LiGeBO4 (space group I-4), N-on-O substitution by ML-r²SCAN with HSE06 band edges (remark: further charges may be stable) -> (-1/0) CTL above the VBM 3.52 eV
Bi3SnAl2K (space group R3m), Bi vacancy by ML-r²SCAN with HSE06 band edges (remark: further charges may be stable) -> (-1/0) CTL above the VBM 0.20 eV
indium phosphide (space group P6_3mc), O-on-P substitution by ML-HSE06 (remark: further charges may be stable) -> (-1/0) CTL above the VBM 1.36 eV
Rb3PO3S (space group R3c), vanadium-on-S substitution by ML-r²SCAN with HSE06 band edges (remark: further charges may be stable) -> (-1/0) CTL above the VBM 3.82 eV
LuTaO4 (space group P2/c), Ti on Ta's site by ML-DD-RSH-CAM (remark: further charges may be stable) -> (-1/0) CTL above the VBM 1.81 eV
AlN (space group F-43m), Ni on Al's site by ML-HSE06 (remark: further charges may be stable) -> (-1/0) CTL above the VBM 2.29 eV
Al2Cu2SeS3 (space group C2), S vacancy by ML-HSE06 (remark: further charges may be stable) -> (-1/0) CTL above the VBM 2.05 eV
β-barium hexafluorozirconate, Y-on-Ba substitution by ML-HSE06 (remark: further charges may be stable) -> (-1/0) CTL above the VBM 8.43 eV
Y4S3O3 (space group Ia-3), N on O's site by ML-HSE06 (remark: further charges may be stable) -> (-1/0) CTL above the VBM 0.99 eV
CsRb2BP2 (space group C2/c), Si on P's site by ML-r²SCAN with HSE06 band edges (remark: further charges may be stable) -> (-1/0) CTL above the VBM 1.35 eV
Ga8Te7S4O (space group Imm2), N on S's site by ML-r²SCAN+rVV10 with HSE06 band edges (remark: further charges may be stable) -> (-1/0) CTL above the VBM 0.27 eV
CaBi2B4O10 (space group P21/c), K on Ca's site by ML-DD-RSH-CAM (remark: further charges may be stable) -> (-1/0) CTL above the VBM 1.24 eV
Nd2Se3 (space group Pnma), interstitial Se by ML-r²SCAN+rVV10 with HSE06 band edges (remark: further charges may be stable; 4f levels left out) -> (-1/0) CTL above the VBM 1.08 eV
Bi5Sb5Te4Se6S5 (space group Cc), S vacancy by ML-r²SCAN+rVV10 with HSE06 band edges (remark: further charges may be stable) -> (-1/0) CTL above the VBM 0.71 eV
Sr6ZrO8 (space group Fm-3m), Nb on Zr's site by ML-r²SCAN with HSE06 band edges (remark: further charges may be stable) -> (-1/0) CTL above the VBM 5.01 eV
Sc2Se2O (space group R3m), V on Sc's site by ML-r²SCAN+rVV10 with HSE06 band edges (remark: further charges may be stable) -> (-1/0) CTL above the VBM 1.14 eV
tungsten diselenide (space group R3m), antisite W on the Se sublattice by ML-r²SCAN+rVV10 with HSE06 band edges (remark: further charges may be stable) -> (-1/0) CTL above the VBM 0.97 eV
Rb4ZnAs2 (space group R-3m), Rb on Zn's site by ML-DD-RSH-CAM (remark: further charges may be stable) -> (-1/0) CTL above the VBM 1.96 eV
AlMg2AgS4 (space group I-42m), S vacancy by ML-r²SCAN+rVV10 with HSE06 band edges (remark: further charges may be stable) -> (-1/0) CTL above the VBM 3.42 eV
ZrZnBi2O6 (space group R3), Al-on-Zr substitution by ML-r²SCAN with HSE06 band edges (remark: further charges may be stable) -> (-1/0) CTL above the VBM 0.88 eV
AlBiSe3 (space group P2_1/m), antisite Se on the Al sublattice by ML-DD-RSH-CAM (remark: further charges may be stable) -> (-1/0) CTL above the VBM 0.67 eV
Cu3PSe2S2 (space group Pc), N on S's site by ML-r²SCAN+rVV10 with HSE06 band edges (remark: further charges may be stable) -> (-1/0) CTL above the VBM 0.07 eV
KTaB2O6 (space group Pmn21), K vacancy by ML-r²SCAN with HSE06 band edges (remark: further charges may be stable) -> (-1/0) CTL above the VBM 1.29 eV
Y4Si3S12 (space group P2_1/c), Nb-on-Y substitution by ML-r²SCAN+rVV10 with HSE06 band edges (remark: further charges may be stable) -> (-1/0) CTL above the VBM 2.57 eV
Hf2N2S (space group P6_3/mmc), antisite N on the S sublattice by ML-HSE06 (remark: further charges may be stable) -> (-1/0) CTL above the VBM 0.04 eV
BaAgScSe3 (space group P21/m), Mn on Sc's site by ML-r²SCAN+rVV10 with HSE06 band edges (remark: further charges may be stable) -> (-1/0) CTL above the VBM 0.26 eV
Ga2SiS5 (space group P4_2/m), vanadium-on-Ga substitution by ML-HSE06 (remark: further charges may be stable) -> (-1/0) CTL above the VBM 2.22 eV
Pb(OH)Cl (space group Pnma), H vacancy by ML-DD-RSH-CAM (remark: further charges may be stable) -> (-1/0) CTL above the VBM 1.36 eV
gallium nitride (space group F-43m), Mg-on-Ga substitution by ML-HSE06 (remark: further charges may be stable) -> (-1/0) CTL above the VBM 0.23 eV
WSc2N4 (space group P2/c), W vacancy by ML-r²SCAN with HSE06 band edges (remark: further charges may be stable) -> (-1/0) CTL above the VBM 1.71 eV
BeHg3Te4 (space group P-43m), Be vacancy by ML-HSE06 (remark: further charges may be stable) -> (-1/0) CTL above the VBM 0.14 eV
Ca6Si8Te5Se7S2 (space group P2_1/c), Ca vacancy by ML-r²SCAN+rVV10 with HSE06 band edges (remark: further charges may be stable) -> (-1/0) CTL above the VBM 0.20 eV